Properties predicted by machine learning for materials that may not exist (not first-principles results):

a-TiO2-SiO2-Bi2O3 (molar ratio 60.5:31.4:8.1); ML-r²SCAN with HSE06's shift (remark: a learned potential made the glass; this method failed a lab check); predicted Tauc gap 4.07 eV
SrPtCd2 (Cmcm); ML-r2SCAN; bulk modulus 57 GPa
monolayer GaTe on AuAl2(111); ML-r²SCAN+rVV10; unrelaxed work of separation 0.44 J/m²
B1 AlN, substitutional magnesium impurity at the aluminum site, under the most favorable growth conditions for the defect; ML-r²SCAN with HSE06 band edges (remark: further charges may be stable); formation energy with Fermi level in mid gap -1.04 eV
tetragonal ordered Al2CSe0.5S0.5 (I-4), substitutional antimony impurity at the selenium site; an ML model of the study of a defect (r²SCAN, against HSE06's band edges) (remark: further charges may be stable); defect's formation energy in mid-gap, under the growth that favours it 2.37 eV
monoclinic Co-Rh-Ga compound Co3RhGa4 (P2/m); ML-r2SCAN; plasma frequency 3.84 eV
cubic Ba3KGeSe3 (I-43m); ML-HSE06; predicted band gap 1.94 eV
Ti3C2Cl2/ML BiOI; ML-r²SCAN+rVV10; unrelaxed work of separation 0.22 J/m²
ZnSiN2 (Cmm2); ML-r2SCAN; mean linear thermal expansion at 300 K 3.9 ppm/K
AlGaN2(010) [wurtzite (10-10)] with a ZnSnAs2(100) overlayer; ML-r²SCAN+rVV10 with HSE06 band edges; valence offset (film less substrate) 2.18 eV
amorphous Sr57Al43 oxynitride with 17% N; ML-r2SCAN (remark: a learned potential made the glass); formation energy -2.70 eV/atom
Ag host with Pb solute at T = 500 K; ML-r2SCAN; free energy of segregation to grain boundaries -0.32 eV
P63/mmc SrIn2P2(0001) on R-3m GeSb2Te4(0001); ML-r²SCAN+rVV10 with HSE06 band edges; valence offset (film less substrate) 0.12 eV
cubic ScB12 (scandium boride) (Fm-3m); ML-r²SCAN, quasi-harmonic to first order; mean linear thermal expansion at 300 K by r2SCAN 4.7 10⁻⁶/K
LuMgIn (P-62m); ML-r2SCAN; shear modulus 45.0 GPa
BL CdCl2; ML-r²SCAN+rVV10 (remark: this method failed a lab check); work of separation 0.181 J/m²
a-Se60As29Ga6Si5; ML-r²SCAN+D3 (remark: a learned potential made the glass); formation energy -0.15 eV/atom
a-P2O5-HfO2 (molar ratio 55:45); ML-r²SCAN+rVV10 (remark: a learned potential made the glass); density 3.99 g/cm³
amorphous P2O5/B2O3-doped SiO2 (3.7 mol% P2O5 and 2.1 mol% B2O3); ML-r²SCAN+rVV10 (remark: a learned potential made the glass); formation energy -2.90 eV/atom
orthorhombic Te2S (Pnnm), (210) face; ML-PBEsol; surface energy 0.16 J/m2
orthorhombic Ce-Ga-Cu-Pd compound CeGa6Cu8Pd3 (Pmc21); ML-r2SCAN; shear modulus 47.3 GPa
(Ac,V)Ox-inserted amorphous SiO2/HfO2 at a cation dose of 10.9×10¹⁴ cm⁻² (50% Ac, 50% V); ML-r2SCAN (remark: a learned potential made the glass; this method failed a lab check; the HfO2 is largely crystalline); threshold shift -0.407 V
amorphous Fe73Cu16In7Ta4; ML-r2SCAN (remark: a learned potential made the glass); density 8.48 g/cm³
interface of In0.25Ga0.75As0.625Sb0.375 with In0.25Al0.6875Ga0.0625As grown on InP(001); ML-HSE06+SOC (remark: this method failed a lab check); hole barrier from the first layer into the second 0.68 eV
HgBe7O8 (Pm); ML-r²SCAN+rVV10; predicted band gap 2.37 eV
monoclinic Y-Ag-In compound YAg3In2 (C2/m); ML-r2SCAN; plasma frequency 4.02 eV
monoclinic WHfTeO8 (C2), interstitial sodium atom; an ML model of the study of a defect (r²SCAN, against HSE06's band edges) (remark: further charges may be stable); defect's formation energy in mid-gap, under the growth that favours it 0.25 eV
a-B0.3C0.43H0.27 (2.208 g/cm3); ML-r²SCAN+rVV10 (remark: a learned potential made the glass); Young's modulus 248 GPa
Mg-terminated MgB2(0001) covered by Li(110); ML-r²SCAN+rVV10 (remark: this method failed a lab check); work of separation 1.48 J/m²
Sr3(AsO4)2 (R-3m); ML-r²SCAN+rVV10; shear modulus 45.3 GPa
monoclinic BaCrF6 (barium chromium fluoride) (C2/m); ML-r²SCAN+U; mean electron mass 15.1 m_e
monoclinic TaON (P21/c), interstitial chlorine atom; an ML model of the study of a defect (r²SCAN, against HSE06's band edges) (remark: further charges may be stable); defect's formation energy in mid-gap, under the growth that favours it 7.23 eV